Estimated by a model fitted to DFT

P21/c Co2Al9(101)/I41/amd TaBO4(100) was studied in ML-predicted r2SCAN+rVV10 (remark: this method failed a lab check: work of separation), where its work of separation equals 1.71 J/m².
Fm-3m LuS(100)/I41md NbAs(001) was studied in ML-predicted r2SCAN+rVV10, where its work of separation equals 2.6 J/m².